Estimates, from a fitted model

Columns: ML-estimated bulk modulus [GPa]; ML-estimated room-temperature thermal conductivity [W m⁻¹ K⁻¹]; ML-estimated Debye temperature [kelvin]
CI3.75Cl0.25 | 9.2 0.91 111
HfP$_2$S$_7$ | 15.6 2.05 210
Ru0.33Pt0.67 | 295 86 355
Ti$_2$AlC$_{0.6}$N$_{0.4}$ | 153 30.9 724
Mo$_3$Sb$_{6.3}$Te$_{0.7}$ | 113 3.66 283
Co$_{2.53}$Al$_{0.47}$O$_4$ | 233 8.9 581
ordered Zr$_{0.5}$Hf$_{0.5}$ | 100 24.1 238
Cu$_{0.79}$Co$_{2.21}$O$_4$ | 175 8.1 430
Nd2Zn3H6S4O17 | 60 1.43 384
SnI$_3$ | 9.5 0.58 98.9
Ba$_2$GaOsO$_6$ | 149 3.00 397
Zn$_{0.864}$Co$_{0.096}$Cu$_{0.03}$Pb$_{0.01}$CO$_3$ | 113 2.88 494
SrTi(GeO$_3$)$_3$ | 103 1.99 454
EuMgO$_3$ | 153 6.4 481
BaBNO$_5$ | 48.7 2.06 347
PdF | 88 31.1 249